Estimates, from a fitted model

Columns: ML-estimated volume per atom V₀ [Å³/atom]; ML-estimated formation enthalpy [eV/atom]
UNi6: 12.8 -0.22
UGaPd (Pnma): 19.4 -0.57
Sr₂GdPaO₆: 15.8 -3.64
Th₂MoSe₃O₁₃: 14.3 -2.16
Ag₂NpO₄: 14.5 -1.81